Q: What does ML-r2SCAN+rVV10 give for the (100) surface of Na3ScO3 (space group Pm-3m)?
A: The surface formation energy is 0.66 J/m^2.

Task: estimate the ML-HSE06 result for Zn₃GaAlSe₆ (space group R3, rhombohedral).
Answer: predicted E_gap 2.54 eV

Q: What does ML-HSE06 give for Mg on Cu's site in AgCuGa2O4 (space group P-6m2) (remark: further charges may be stable)?
A: The E(0/+) - E_VBM is 1.60 eV.

Task: estimate the ML-r2SCAN+rVV10 result for amorphous germanium-silicon-tellurium (14 at.% Ge, 51 at.% Si and 35 at.% Te) (remark: a learned potential made the glass).
Answer: per-atom formation energy 0.11 eV per atom

Q: What does ML-PBEsol give for the (10-11) surface of Y3Ir2 (space group R-3)?
A: The surface formation energy is 1.23 J/m^2.

Q: What does ML-r²SCAN give for the (001) surface plane of Pb₅SeS₉ (space group P4̄, tetragonal)?
A: The surface formation energy is 0.22 J/m^2.

Task: estimate the ML-r²SCAN result for ZrRu on Si(001).
Answer: interfacial energy 0.55 J/m^2

Q: What does ML-r²SCAN give for amorphous silicon-antimony-selenium (40 at.% Si, 16 at.% Sb and 44 at.% Se) (remark: a learned potential made the glass)?
A: The dielectric constant κ (static) is 10.6.